Formula, Space group, System, Method, Remark, Result
Ba₃Nb₅O₁₄N, "P2₁/c, #14", -, ML-DFT-r2SCAN, -, estimated band gap 2.01 eV
LaBiAl2O6, Imm2, -, ML-DFT-r2SCAN, -, energy of formation -2.96 eV per atom
Sr₂LaO₃F, "P4/nmm, #129", -, ML-r²SCAN+U and HSE06, -, static permittivity 22.3
Zr₃TiPt₂N (zirconium titanium platinum nitride), "Fd3̄m, #227", (100) slab, ML-RPBE, -, adsorption energy of CO by RPBE -2.30 eV
lithium indium telluride, "I4̄2d, #122", Inᵢ center, ML-r²SCAN+rVV10 with HSE06 band edges, further charges may be stable, transition level above valence band (+1/0) 2.06 eV
Mg₂Y on a GaAs(001) substrate, -, -, ML-DFT-r2SCAN, -, interface energy -1.32 J/m²
hexagonal Ru(101̄0) with a monoclinic ScNbO₄(010) overlayer, -, -, ML-r²SCAN+rVV10, this method failed a lab check, work of separation 1.93 J/m²
Cs3RbBi2F14, P2/c, -, ML-DFT-HSE06, -, electronic permittivity 2.12
Ni₃Ge₂Pt₃RhO₁₈, "Pmmm, #47", -, ML-DFT-r2SCAN, -, energy of formation -0.99 eV per atom
La-Os-Au compound La₂OsAu₃, "P6₃/mmc, #194", -, "ML-r²SCAN, from the Fermi surface", -, mean plasma frequency 2.93 eV
Y-Zr-Co compound YZrCo, "P2₁/m, #11", -, ML-DFT-r2SCAN, -, bulk modulus 72 GPa
V₅Te₃O₂₀, "P1, #1", "neutral v_Te center, Te-rich growth conditions", ML-r²SCAN+U, -, defect formation energy 4.35 eV
Ba₂Pd₆BAs, "R3̄m, #166", (112̄0) slab, ML-DFT-r2SCAN, -, surface energy 0.98 J/m²
amorphous Hf74La26 oxynitride with 30% N, -, -, ML-r²SCAN+rVV10, a learned potential made the glass, density 8.74 g/cm³
Mg(0001) on ZnO(101̄0), -, -, ML-r²SCAN+rVV10 with HSE06 band edges, -, electron barrier -0.36 eV
amorphous La₀.₃₇Te₀.₃₆Si₀.₁₉S₀.₀₈, -, -, ML-r²SCAN+rVV10, a learned potential made the glass, Young's modulus 41.2 GPa